Crystal	Symmetry	Functional	Remark	Result
CuMgF3	Pm-3m	ML-DFT-r2SCAN	-	hole mass 14 m_e
iron titanium oxide (Fe8Ti3O18)	C2/m	ML-r2SCAN+U	-	hole mass 4 m_e
Mg2GaTaN4	Pmn21	ML-DFT-r2SCAN	-	energy of formation -1.1 eV/atom
amorphous Nd0.6Dy0.4O1.5 on GaN	-	ML-r2SCAN with hybrid band edges	a learned potential made the glass; this method failed a lab check; 4f levels left out	electron barrier 1.3 eV
ML germanium monosulfide contacted by gold(100)	-	ML-r2SCAN+rVV10	-	unrelaxed work of separation 1.0 J/m²
amorphous Y47Si42La11 oxynitride with 5% N	-	ML-r2SCAN with HSE06's shift	a learned potential made the glass; this method failed a lab check	predicted Tauc gap 5.5 eV
BaPd2Mg3 intermetallic	Cmcm	ML-DFT-r2SCAN	-	plasma frequency 3.5 eV
ML zirconium nitride chloride contacted by Cu3Au(111)	-	ML-r2SCAN+rVV10	-	unrelaxed work of separation 0.3 J/m²